Machine-learning estimates, not calculations

With ML-estimated r²SCAN+rVV10, we obtain for a tetragonal NbAs (001)/tetragonal RuIn3 (101) stack (remark: this method failed a lab check: work of separation) a work of separation of 3.27 J/m².

Calculations on an orthorhombic Sr2SnS4 (100)/ferroelectric orthorhombic ZrO2 (110) stack with ML-estimated r²SCAN+rVV10 yield a work of separation of 1.02 J/m².

Calculations on a cubic FeRh (110)/orthorhombic NiFe2O4 (100) [spinel (110)] stack with ML-estimated r²SCAN+rVV10 (remark: this method failed a lab check: work of separation) yield a work of separation of 1.96 J/m².

With ML-estimated r²SCAN+rVV10, we obtain for a L12 NbIr3 (110)/trigonal MgO2H2 (0001) stack (remark: this method failed a lab check: work of separation) a work of separation of 0.82 J/m².

Calculations on a tetragonal PaAs2 (001)/tetragonal ZnSiAs2 (100) stack with ML-estimated r²SCAN+rVV10 (remark: this method failed a lab check: work of separation) yield a work of separation of 0.67 J/m².

Calculations on Fm-3m Ni(100) on P63/mmc Ru(10-10) with ML-estimated r²SCAN+rVV10 yield a work of separation of 4.62 J/m².

Calculations on an orthorhombic Pd2B (010)/tetragonal Sr4As2O (001) stack with ML-estimated r²SCAN+rVV10 (remark: this method failed a lab check: work of separation) yield a work of separation of 1.96 J/m².

With ML-estimated r²SCAN+rVV10, we obtain for a tetragonal NbAs (101)/perovskite Ti3AlC (100) stack a work of separation of 2.99 J/m².